Please note that all values here are machine-learned estimates of the indicated method's results, not actual calculations or measurements. Some random noise has been added.

For the binding energy of the complex (energy cost of separating the pair) for neutral defects for Cu_Si-Nb_i in zinc-blende Si0.5Ge0.5 (compositionally ordered alloy), the ML-estimated HSE value is 2.38 eV.
Density functional theory with ML-estimated r2SCAN+rVV10 puts the relaxed work of separation (cost per unit area of detaching the film, with the impurity on the more favourable face) for a film of Mg(0001) on W-terminated tungsten carbide-structured WC(0001) with fluorine at an areal density of 6.1 nm^-2 at the interface (remark: this method has passed no lab check, and failed one on pairs that react) at 2.3 J/m².
[ML-estimated r²SCAN] The bulk-to-interface transfer energy (dopant energy at the best interface site minus that in the semiconductor) for substitutional tellurium at the interface of SiGe(100) with an overlayer of a-Y$_{2}$O$_{3}$ (remark: an idealized interface; a learned potential made the glass) is about -1.9 eV.
Note on the N–Ge complex (N_O–Ge_Mg) in MgO: binding energy (positive if they attract) (between neutral defects) with ML-estimated HSE is 4.58 eV.
